Properties predicted by machine learning for known or invented materials:

Calculations on trigonal HfTe2(0001)/rhombohedral CdCl2(0001) with ML-r2SCAN+rVV10 with HSE06 band edges (remark: this method failed a lab check) yield a barrier height Φ_Bn of 0.94 eV.
With ML-r2SCAN+rVV10 with HSE06 band edges, we obtain for P-3m1 Sb2Te(0001) on P21/c La2Si2O7(011) (remark: this method failed a lab check) a barrier height Φ_Bn of 5.05 eV.
With ML-r2SCAN+rVV10 with HSE06 band edges, we obtain for Imm2 Cu2SnTe3(010) on Cmc21 Bi2SiO5(110) (remark: this method failed a lab check) a barrier height Φ_Bn of 1.32 eV.
Calculations on Pa-3 PdAs2(110) on P63/mmc GaS(0001) with ML-r2SCAN+rVV10 with HSE06 band edges (remark: this method failed a lab check) yield a barrier height Φ_Bn of 0.76 eV.
With ML-r2SCAN+rVV10 with HSE06 band edges, we obtain for monoclinic Pd5B2(201)/tetragonal BaSrTi2O6(110) [perovskite (100)] (remark: this method failed a lab check) a barrier height Φ_Bn of 0.39 eV.
Calculations on orthorhombic ScGe2(021)/trigonal BaMg2As2(0001) with ML-r2SCAN+rVV10 with HSE06 band edges (remark: this method failed a lab check) yield a barrier height Φ_Bn of 0.76 eV.
With ML-r2SCAN+rVV10 with HSE06 band edges, we obtain for cubic TaC(100)/cubic SrZrO3(100) (remark: this method failed a lab check) a barrier height Φ_Bn of 1.21 eV.
Calculations on cubic TaC(100)/GaSe(0001) [P63/mmc], lattice match 2 with ML-r2SCAN+rVV10 with HSE06 band edges (remark: this method failed a lab check) yield a barrier height Φ_Bn of 0.10 eV.
With ML-r2SCAN+rVV10 with HSE06 band edges, we obtain for orthorhombic Hf3AlN(010)/cubic ZnAl2S4(100) (remark: this method failed a lab check) a barrier height Φ_Bn of 0.90 eV.
Calculations on orthorhombic V2B3(010)/monoclinic CaTiSiO5(100) with ML-r2SCAN+rVV10 with HSE06 band edges (remark: this method failed a lab check) yield a barrier height Φ_Bn of 0.51 eV.
With ML-r2SCAN+rVV10 with HSE06 band edges, we obtain for P-6m2 MoP(0001) on Cmcm CaPtO3(011) (remark: this method failed a lab check) a barrier height Φ_Bn of 1.73 eV.
Calculations on P4/mmm MnPt(001) on I-4 ZnAl2Te4(100) with ML-r2SCAN+rVV10 with HSE06 band edges (remark: this method failed a lab check) yield a barrier height Φ_Bn of 1.64 eV.
Calculations on cubic HfN(100)/4H SiC(10-10) with ML-r2SCAN+rVV10 with HSE06 band edges (remark: this method failed a lab check) yield a barrier height Φ_Bn of 1.77 eV.
With ML-r2SCAN+rVV10 with HSE06 band edges, we obtain for cubic CoSi(100)/hexagonal MgMoN2(10-14) (remark: this method failed a lab check) a barrier height Φ_Bn of 1.21 eV.
With ML-r2SCAN+rVV10 with HSE06 band edges, we obtain for hexagonal Hf(0001)/cubic LaN(100) (remark: this method failed a lab check) a barrier height Φ_Bn of -0.50 eV.
With ML-r2SCAN+rVV10 with HSE06 band edges, we obtain for cubic HfW2(100)/hexagonal ZnO(11-20) (remark: this method failed a lab check) a barrier height Φ_Bn of 0.01 eV.